| formula | functional | remark | result |
|---|---|---|---|
| In<sub>0.4375</sub>Ga<sub>0.5625</sub>As<sub>0.875</sub>P<sub>0.125</sub>/InP heterostructure, strained to GaAs (001) | ML-HSE06+SOC | this method failed a lab check | conduction band offset (InP relative to In<sub>0.4375</sub>Ga<sub>0.5625</sub>As<sub>0.875</sub>P<sub>0.125</sub>) 0.1 eV |
| Al<sub>x</sub>Ga<sub>1−x</sub>N (x = 0.4375)/In<sub>x</sub>Al<sub>1−x</sub>N (x = 0.125) heterostructure, strained to AlN (0001) | ML-HSE06+SOC | this method failed a lab check | conduction band offset (In<sub>0.125</sub>Al<sub>0.875</sub>N relative to Al<sub>0.4375</sub>Ga<sub>0.5625</sub>N) 0.0 eV |
| Ge/Al0.125Ga0.875As on Ge(110) | ML-HSE06+SOC | this method failed a lab check | conduction band offset (Al<sub>0.125</sub>Ga<sub>0.875</sub>As relative to Ge) 0.1 eV |
| In<sub>0.3125</sub>Ga<sub>0.6875</sub>As<sub>0.75</sub>Sb<sub>0.25</sub>/In<sub>x</sub>Ga<sub>1−x</sub>As (x = 0.3125) heterostructure, strained to AlAs (110) | ML-HSE06+SOC | this method failed a lab check | conduction band offset (In<sub>0.3125</sub>Ga<sub>0.6875</sub>As relative to In<sub>0.3125</sub>Ga<sub>0.6875</sub>As<sub>0.75</sub>Sb<sub>0.25</sub>) -0.1 eV |